compound & symmetry & functional & gravimetric heat capacity at constant volume (298 K) [J g⁻¹ K⁻¹] \\
\hline
monoclinic GaNi2BiP2O10 & #11 & ML-r2SCAN+U & 0.448 \\